Crystal	Symmetry	System	Functional	Remark	Result
Y6AsSe5	C2/m	-	ML-PBEsol + SOC	-	phonon-limited resistivity at 300 K 31.7 μΩ cm
BaAl4O7	Pnma	Rb on Ba's site	ML-DD-RSH-CAM	further charges may be stable	transition level above valence band (0/-1) 2.46 eV
(01-15)-oriented Au2Ti4N3 surface	P-3m1	-	ML-PBEsol	-	work function 3.76 eV
BaCa2MgSi2O8	P-3	substitutional Al impurity at the Si site	ML-DD-RSH-CAM	further charges may be stable	transition level above valence band (0/-1) 2.67 eV